Neural-network predictions for known or invented materials (not simulated directly)

Calculations on the InAu4MgY2 (110) surface (P4/mmm) with an ML model of the study of adsorption in HSE06 (starting from r2SCAN's structures) yield an adsorption energy of NH3 by HSE06 of -0.9 eV.
With ML-DFT-r2SCAN, we obtain for Zr at infinite dilution in elemental rhodium (Rh) (Fm-3m) a heat of solution from its element of -2.3 eV.
With ML-DFT-r2SCAN, we obtain for NbLa2NaO6 (C2/m) a static dielectric constant of 19.
With ML-DFT-r2SCAN, we obtain for Fe3Ir deposited on a-Al2O3 (remark: a learned potential made the glass) a unrelaxed work of separation of 2.0 J/m².
Calculations on Sb2Te2Se(0001) (R-3m) with a BAs(111)A (F-43m) overlayer with ML-r2SCAN+rVV10 (remark: this method failed a lab check) yield a work of separation of 0.7 J/m².
Calculations on the (100) surface of TaNb4SiO9 (Cmmm) with ML-DFT-r2SCAN yield a surface energy of 1.1 J/m2.
With ML-DFT-HSE06, we obtain for RbNaWS4 (P21/m) an estimated band gap of 2.7 eV.
With ML-DFT-r2SCAN, we obtain for tin hafnium zinc germanium oxide glass (Sn0.6Hf0.23Zn0.11Ge0.06O1.89) (remark: a learned potential made the glass) a static dielectric constant of 15.
With ML-DFT-r2SCAN, we obtain for the Y2Ca4Te2CO15 (100) surface (Pbcn) an ionization potential of 5.9 eV.
Calculations on Ce8CoGa3 (P63mc) with ML-r2SCAN, quasi-harmonic to first order yield a mean linear thermal expansion at 300 K by r2SCAN of 11 10⁻⁶/K.
With ML-r2SCAN+rVV10, we obtain for the MoSi2(110)/monolayer Bi2Te3 contact a unrelaxed work of separation of 1.1 J/m².
With ML-r2SCAN+rVV10, we obtain for BAs(100) (F-43m) with a Tc(0001) (P6_3/mmc) overlayer (remark: this method failed a lab check) a work of separation of 3.2 J/m².
With ML-r2SCAN+rVV10, we obtain for amorphous La50Si35Hf15 oxide (remark: a learned potential made the glass) a Young's modulus of 84 GPa.
With ML-DFT-r2SCAN, we obtain for amorphous SiO2/HfO2 with an oxide layer of 75% Tl and 25% W (remark: a learned potential made the glass; this method failed a lab check; the HfO2 is largely crystalline) a threshold shift of -0.98 V.
With ML-HSE06, on the structure from r2SCAN+U, we obtain for CaMn2Bi3As2ClO15 (P-1) an electronic permittivity of 4.3.
Calculations on B24.8Si17.2O30.7N27.3 glass with ML-r2SCAN+rVV10 (remark: a learned potential made the glass) yield a Young's modulus of 93 GPa.
Calculations on calcium orthosilicate (Ca2SiO4) (R-3) (temperature: 300) with ML-DFT-r2SCAN yield a mean lattice thermal conductivity with one isotope of each element at 300 K by the Boltzmann equation in r2SCAN of 4 W/(m K).
Calculations on amorphous SiO2/HfO2 with a mixed-oxide dipole layer (75% Nb, 25% In) with ML-DFT-r2SCAN (remark: a learned potential made the glass; this method failed a lab check; the HfO2 is largely crystalline) yield a threshold shift of -0.18 V.
Calculations on AuScSb4 (C2/m) with ML-r2SCAN+rVV10 yield a formation energy of -0.3 eV/atom.
Calculations on the (001) surface of Cu2CdSiTeS3 (Cm) (from the bulk band edges) with ML-DFT-r2SCAN yield an ionization potential of 4.8 eV.
Calculations on the (20-25) surface of Y2BeIr3 (R-3m) with ML-DFT-r2SCAN yield a work function of 3.5 eV.
Calculations on I41/a BaWO4(001) on P42/mnm FeF2(110) with ML-r2SCAN+rVV10 with HSE06 band edges yield a valence offset (film less substrate) of -2.8 eV.
With ML-r2SCAN with HSE06 band edges, we obtain for YIr2 on InP(001) (remark: this method failed a lab check) an electron barrier of 0.1 eV.
With ML-DFT-r2SCAN, we obtain for Al6Pb4O13 (I-43m) an electron effective mass of 0.6 m_e.